{"formula": "junction between CdTe0.0625S0.9375 and In0.375Al0.25Ga0.375P0.75Sb0.25, pseudomorphic on In0.375Ga0.625As(001)", "xc": "ML-HSE06 + SOC", "remark": "this method failed a lab check", "hole barrier from the first layer into the second [eV]": -1.03}
{"formula": "junction between Ga0.3125In0.6875As and GaSb0.4375As0.5625, pseudomorphic on GaAs(001)", "xc": "ML-HSE06 + SOC", "remark": "this method failed a lab check", "hole barrier from the first layer into the second [eV]": -0.33}
{"formula": "junction between In0.8125Al0.1875As0.1875P0.8125 and In0.75Ga0.25As0.9375P0.0625, pseudomorphic on InP(001)", "xc": "ML-HSE06 + SOC", "remark": "this method failed a lab check", "hole barrier from the first layer into the second [eV]": -0.45}
{"formula": "junction between InP0.875As0.125 and In0.125Al0.75Ga0.125As0.875P0.125, pseudomorphic on InAs0.4375P0.5625(001)", "xc": "ML-HSE06 + SOC", "remark": "this method failed a lab check", "hole barrier from the first layer into the second [eV]": -0.13}
{"formula": "junction between AlSb0.5As0.5 and Hg0.1875Mg0.8125S0.75Te0.25, pseudomorphic on InP(001)", "xc": "ML-HSE06 + SOC", "remark": "this method failed a lab check", "hole barrier from the first layer into the second [eV]": 1.16}
{"formula": "AlAs0.8125Sb0.1875/Cd0.6875Mg0.3125Se on GaAs(001)", "xc": "ML-HSE06 + SOC", "remark": "this method failed a lab check", "hole barrier from the first layer into the second [eV]": 0.91}
{"formula": "junction between InP0.875As0.125 and In0.6875Ga0.3125As0.5P0.5, pseudomorphic on InP(001)", "xc": "ML-HSE06 + SOC", "remark": "this method failed a lab check", "hole barrier from the first layer into the second [eV]": -0.18}
{"formula": "junction between Mg0.9375Hg0.0625S and GaSb0.125As0.875, pseudomorphic on GaAs(110)", "xc": "ML-HSE06 + SOC", "remark": "this method failed a lab check", "hole barrier from the first layer into the second [eV]": -2.43}
{"formula": "junction between InP and Ga0.125Al0.875Sb, pseudomorphic on GaSb(001)", "xc": "ML-HSE06 + SOC", "remark": "this method failed a lab check", "hole barrier from the first layer into the second [eV]": -0.50}
{"formula": "junction between In0.1875Al0.125Ga0.6875As and ZnTe0.3125S0.6875, pseudomorphic on GaAs(001)", "xc": "ML-HSE06 + SOC", "remark": "this method failed a lab check", "hole barrier from the first layer into the second [eV]": 0.56}
{"formula": "GaSb/GaAs0.1875Sb0.8125 on InP(001)", "xc": "ML-HSE06 + SOC", "remark": "this method failed a lab check", "hole barrier from the first layer into the second [eV]": 0.15}
{"formula": "junction between Cd0.375Zn0.625Se and Zn0.4375Cd0.5Mg0.0625Se, pseudomorphic on InP(001)", "xc": "ML-HSE06 + SOC", "remark": "this method failed a lab check", "hole barrier from the first layer into the second [eV]": 0.08}
{"formula": "junction between Si0.25Ge0.71875Sn0.03125 and In0.3125Al0.6875As0.875P0.125, pseudomorphic on ZnS0.625Te0.375(110)", "xc": "ML-HSE06 + SOC", "remark": "this method failed a lab check", "hole barrier from the first layer into the second [eV]": 0.76}
{"formula": "junction between GaP0.9375As0.0625 and Ga0.625In0.375P, pseudomorphic on In0.3125Ga0.6875As(001)", "xc": "ML-HSE06 + SOC", "remark": "this method failed a lab check", "hole barrier from the first layer into the second [eV]": 0.18}
{"formula": "InAs0.8125Sb0.1875/Hg0.375Zn0.625S0.5Te0.5 on GaSb(001)", "xc": "ML-HSE06 + SOC", "remark": "this method failed a lab check", "hole barrier from the first layer into the second [eV]": 0.34}
{"formula": "InAs/HgTe on Hg0.6875Zn0.3125S(001)", "xc": "ML-HSE06 + SOC", "remark": "this method failed a lab check", "hole barrier from the first layer into the second [eV]": -0.65}